Fe2Zr3O [P4_132], single Fe ↔ Zr site swap, charge: 0 | ML-DFT-r2SCAN | formation energy of a close antisite pair 2.1 eV
P42/mnm ZnF2(110) on Cmcm SnSe(111), fit 2 | ML-r2SCAN+rVV10 with HSE06 band edges | valence band offset of ZnF2 with respect to SnSe -5.1 eV
Co(0001) on ZnF2(110) (rutile structure) | ML-r2SCAN+rVV10 with HSE06 band edges | electron injection barrier 1.7 eV
Nb(110) on Ta2O5(110) (B-type pentoxide structure) | ML-r2SCAN+rVV10 with HSE06 band edges | electron injection barrier 0.7 eV
Y5Be3SiNi3 [F-43m] | ML-DFT-r2SCAN | formation energy -0.3 eV/atom
Au2InCrCaS5 [P2_1/c] | ML-r2SCAN+rVV10 | bulk modulus B 61 GPa
NaSnN [P63mc], (10-10) surface | ML-r2SCAN+rVV10 | ionization potential 3.2 eV
YC3N5 [P-1] | ML-DFT-r2SCAN | bulk modulus B 76 GPa
Cr3Mn2KTe8 [Pm], neutral V_Te, at the Te-rich extreme | ML-r2SCAN+rVV10 | formation enthalpy 1.6 eV
Hg2MgSe2S [Cmc2_1] | ML-DFT-r2SCAN | hole effective mass mp* 1.1 m_0
WMgNa4O6 [Fdd2] | ML-r2SCAN+rVV10 | predicted Eg 3.9 eV
non-crystalline Se0.46In0.35Te0.19 | ML-DFT-r2SCAN (remark: a learned potential made the glass) | static relative permittivity 20
ZnGa3Pt4Sr2 [P-4m2] | ML-DFT-r2SCAN | predicted Eg 0.0 eV
copper cadmium germanium sulfide(010) slab [Pmn2_1] | ML-DFT-r2SCAN | ionization potential 5.2 eV
P63mc AlN(10-10) on I4/mcm TiSb2(112) | ML-r2SCAN+rVV10 (remark: this method failed a lab check) | ideal work of separation (W_sep) 1.6 J/m^2
zinc orthostannate [Imma], N_i | an ML model of the study of a defect (r2SCAN, against HSE06's band edges) (remark: further charges may be stable) | ΔHf of the defect at EF = E_VBM + Eg/2 in its most favorable growth limit 5.0 eV
non-crystalline yttrium silicon oxynitride (Y0.55Si0.45O0.863N0.575) | ML-DFT-r2SCAN (remark: a learned potential made the glass) | predicted Eg including tail states 3.3 eV
IrAcSi3 [I4mm] | ML-DFT-r2SCAN | predicted Eg 0.0 eV
FePtMnO6 [P-31c] | ML-r2SCAN+U | modulus of rigidity 94 GPa
strontium orthotellurate [R-3], strontium vacancy hopping, ion charge: 2, path: the easiest | ML-r2SCAN on a learned potential's paths | activation barrier for hopping 1.2 eV
Rh4Y20LaSr3(001) slab [P4/mmm] | ML-DFT-r2SCAN | workfunction 2.7 eV
CoBeGe2Cl8 [C2] | ML-r2SCAN+rVV10 | formation energy -1.1 eV/atom
Fdd2 PtF4(010) on Cmc21 Si2N2O(010) | ML-r2SCAN+rVV10 with HSE06 band edges | valence band offset of PtF4 with respect to Si2N2O -0.5 eV
TaNi on amorphous ZrO2 with 4.5 O/nm² between them | ML-DFT-r2SCAN (remark: a learned potential made the glass; this method failed a lab check) | effective workfunction Φ_eff 4.1 eV